Estimated by a model fitted to DFT

We ran surrogate r2SCAN meta-GGA on oxygen-vacancy-assisted migration of oxygen-site nitrogen in polar orthorhombic HfO₂ (charge state +1) and found that its migration barrier is 1.32 eV.

When a boron–copper defect pair (B_Zr–Cu_Zr) in monoclinic ZrO₂ is calculated with surrogate HSE06 hybrid DFT, the binding energy (positive if they attract) (between neutral defects) is 1.37 eV.

When B on Si's site next to interstitial N in 4H-SiC (P63mc) is calculated with estimated HSE06 hybrid DFT (remark: shallow levels aren't counted), the transition level above valence band (+2/+1) is 0.27 eV.